Output of a DFT surrogate for known or invented materials (not first-principles results)

Formula	Space group	Method	Static k value
EuGa₂Se₂S₂	Cccm	ML-r2SCAN and r2SCAN+rVV10	10.0
UP₂Se₆	P4₂/m	ML-r2SCAN and r2SCAN+rVV10	9.7
FeSb2S4	Pnma	ML-r2SCAN+U and PBEsol+U	37.1
Ca4Zr3Ti3O16	C2	ML-r2SCAN	31.7
SrSmCuS3	I41/a	ML-r2SCANh	15.1
Tm₂Te₃	Fddd	ML-r2SCAN and r2SCAN+rVV10	16.3
Mg(ClO₄)₂	P2₁/c	ML-r2SCAN	4.69
Cs₂MnFe₃Co₃Se₈	Ibam	ML-r2SCAN+rVV10 and HSE06	10.1
CaSc₄Si₅O₁₇	P2₁/m	ML-r2SCAN0	9.4
BaCa₃Mo₄F₂₄	Cc	ML-r2SCAN+U and HSE06	6.8
Ce3AlS6	Cmc21	ML-r2SCAN and r2SCAN+rVV10	13.4
BaAs₂O₆	P2₁	ML-r2SCAN	9.6
Cu₂InRuO₆	P2₁/c	ML-r2SCAN and HSE06	23.8
Cr4SiS8	F-43m	ML-r2SCAN and PBEsol+U	11.9
K₂Na₄S₉O₃₀	P1̄	ML-r2SCAN	5.26
ScTaIr₂Sb₂	Pmn2₁	ML-r2SCAN	21.5